About these data: all values are estimated by a machine-learned model of the named method and are neither calculated nor measured. Some random noise has been added.

Q: What is the ML-HSE06 pair binding strength (energy by which the neutral pair lies below its separate neutral constituents) for a defect pair in ML MoS2 with one fluorine atom adsorbed on the sheet next to phosphorus substituting for S? A: about 2.9 eV.
The table lists the ML-HSE06 E_bind (neutral pair from neutral constituents, energy released on pairing) for interstitial W next to interstitial Zr in InGaZnO4 (P2/m, an ordered alloy) as -0.2 eV.
This section concerns Br on O's site next to Ge on Hf's site in HfZrO4 (Pc, an ordered alloy), whose binding energy (positive if they attract) (between neutral defects) in ML-HSE06 is about 1.6 eV.
ML-HSE06 puts the pairing energy for neutral defects (energy cost of separating the pair) for the manganese–titanium complex (Mn_i–Ti_i) in cubic zinc sulphide at 2.9 eV.
For the Si_Se-Cd_Zn complex in zinc selenide, the ML-HSE06 binding energy (neutral pair from neutral constituents, energy cost of separating the pair) is 0.3 eV.
The binding energy (positive if they attract) (between neutral defects) that ML-HSE06 assigns to Au on Zn's site next to O on S's site in zinc-blende ZnS (F-43m) is 0.7 eV.
Result for the Bi–Al complex (Bi_O–Al_i) in anatase O2Ti (I41/amd, #141), ML-HSE06 level, complex binding energy (neutral pair from neutral constituents, energy cost of separating the pair): 0.5 eV.
The ML-HSE06 pair binding energy (isolated defects minus complex) for neutral defects for the complex formed by vanadium at an interstitial site and Be on the W site in 2H-tungsten disulfide is 4.5 eV.
Result for interstitial Fe complexed with a P substitutional on O in Cu2O (Pn-3m, #224), ML-HSE06 level, E_b for neutral defects (positive = bound): 2.0 eV.
Question: For the O-Sc pair (O(C)–Sc(i)) in cubic C (carbon) (Fd-3m), what is the Eb for neutral defects (positive means attraction) in ML-HSE06? Answer: 7.2 eV.
Result for interstitial Au next to interstitial H in HfZrO4 (Pc, an ordered alloy), ML-HSE06 level, binding energy (positive if they attract) (between neutral defects): 3.0 eV.
Method: ML-HSE06; property: binding energy (positive if they attract) (between neutral defects); structure: the (Zn_{i} + Ba_{Sc}) complex in C-type scandium(III) oxide; value: 5.83 eV.
ML-HSE06 | a silver atom occupying a silicon lattice site next to a nickel interstitial defect in zinc-blende SiC | binding energy of the complex for neutral pair from neutral constituents (isolated defects minus complex) | about 2.1 eV
Here the binding energy (positive if they attract) (between neutral defects) for substitutional Y on the Zr site paired with Li in an interstitial position (Y_Zr–Liᵢ) in ordered Hf₀.₅Zr₀.₅O₂ (Pc, modeled as an ordered alloy) is given by ML-HSE06 as 5.2 eV.
Modelling Fe on Al's site next to H on O's site in α-Al2O3 (R-3c) with ML-HSE06, one finds that the binding energy E$_b$ (neutral pair from neutral constituents, energy released on pairing) is about 1.1 eV.
With ML-HSE06, the E_bind for neutral defects (> 0 is attractive) for a Sn–Ti defect pair (Sn_B–Ti_i) in cubic BAs (F-43m) is about -0.6 eV.
For reference, the ML-HSE06 Eb for neutral defects (positive if bound) for As on S's site next to interstitial vanadium in 2H-MoS2 (P63/mmc) is 1.6 eV.
